# A fitted model's guesses for possibly hypothetical materials (not simulated directly)

Task: estimate the ML-DFT (r2SCAN) result for Na2Sm3ZnS8 (P-1).
Answer: modulus of rigidity 22 GPa

Task: estimate the ML-DFT (r2SCAN) result for gadolinium magnesium gold oxide (Gd₅MgAu₉O₂₂) (R3̄).
Answer: mean linear CTE at 300 K 7 ppm/K

Q: What does ML-r²SCAN+U+rVV10 give for a (11̄2)-oriented surface of CaLaFeTcO₆ (P1)?
A: The E_surf is 1.6 J/m2.

Q: What does ML-DFT (r2SCAN) give for LaRu₂Ga₃ intermetallic (Cmcm)?
A: The E_f is -0.5 eV/atom.

Q: What does ML-r²SCAN+rVV10 give for NaH4F5 (I4/m)?
A: The estimated energy band gap is 7.7 eV.

Q: What does an ML model of a learned potential give for melt-quenched amorphous (Al₂O₃)₀.₂₉₅(SiO₂)₀.₄₁₇(Y₂O₃)₀.₁₄₄(TiO₂)₀.₁₄₄?
A: The specific mass is 3.3 g/cm^3.

Q: What does ML-DFT (r2SCAN) give for amorphous Fe58B20Ge11Hf11 (remark: a learned potential made the glass)?
A: The formation energy per atom is -0.1 eV/atom.

Task: estimate the ML-DFT (r2SCAN) result for the (111) surface of Na7CuAl8O15N (P1).
Answer: E_surf 1.2 J/m2

Task: estimate the ML-DFT (r2SCAN) result for a (100)-oriented surface of Cu₆Au₃Al intermetallic (P2₁/m).
Answer: work function Φ 4.6 eV

Q: What does ML-r²SCAN, quasi-harmonic to first order give for Nb3Pu2S (P4132)?
A: The direction-averaged linear expansion coefficient α_L(300 K) computed with the r2SCAN functional is 9 ppm/K.

Q: What does ML-DFT (r2SCAN) give for amorphous Si50Al27Sr19Ti4 oxynitride with 34% N (remark: a learned potential made the glass)?
A: The formation energy per atom is -2.4 eV/atom.

Q: What does ML-DFT (r2SCAN) give for a single Li ↔ B site swap in Li₂TiB₃C₂ (P2/m) (charge: 0)?
A: The formation energy of a close antisite pair is 2.6 eV.

Task: estimate the ML-r²SCAN+rVV10 result for a Rh(001)/SnO(001) stack (remark: this method failed a lab check).
Answer: work of separation W_sep 2.5 J/m2

Q: What does ML-DFT (r2SCAN) give for Mg₅OPd₄ (C222₁)?
A: The E_f is -1.0 eV/atom.

Q: What does ML-r²SCAN+rVV10 give for CrSBr(001) on top of VFeSb(110) (remark: this method failed a lab check)?
A: The work of separation W_sep is 0.7 J/m2.

Task: estimate the ML-r²SCAN+rVV10 result for BaNiO₃(112̄0) on top of SrTiO₃(100), fit 2 (remark: this method failed a lab check).
Answer: work of separation W_sep 1.5 J/m2

Task: estimate the ML-r²SCAN+D3 result for melt-quenched amorphous Ge₂₅Si₂₃Se₅₂ (at.%) (remark: a learned potential made the glass).
Answer: formation energy per atom -0.2 eV/atom

Q: What does ML-r²SCAN+rVV10 give for melt-quenched amorphous (Ta₂O₅)₀.₆(Al₂O₃)₀.₄ (remark: a learned potential made the glass)?
A: The Young's modulus is 102 GPa.

Q: What does ML-DFT (r2SCAN) give for the (001) surface of PdAg9Ta12O10 (Pm)?
A: The NH₃ adsorption energy (r2SCAN) is -0.9 eV.

Task: estimate the ML model of a dielectric-dependent hybrid with spin–orbit coupling result for a BiScO₃/Ca₀.₅Pb₀.₅SnO₃ heterostructure, (001) orientation, at the in-plane lattice constant of KTaO₃ (remark: this method failed a lab check).
Answer: VBM of BiScO₃ relative to Ca₀.₅Pb₀.₅SnO₃ 0.1 eV

Q: What does ML-DFT (r2SCAN) give for ruthenium aluminum silicide (Ru₄AlSi₃) (P4/mmm)?
A: The room-temperature resistivity is 5 uOhm cm.

Q: What does ML-r²SCAN+rVV10 give for a single As ↔ Si site swap in Li₄SiAs₂Se (P2/m) (charge: 0)?
A: The formation energy of a close antisite pair is 2.0 eV.

Q: What does ML-DFT (r2SCAN) give for Li₆Nb₃Ga₃Pd₅ intermetallic (I4mm)?
A: The E_f is -0.4 eV/atom.

Task: estimate the ML-r²SCAN+rVV10 result for potassium rubidium strontium chloride (KRb₂Sr₂Cl₇) (P4mm).
Answer: effective mass (holes) 5 m₀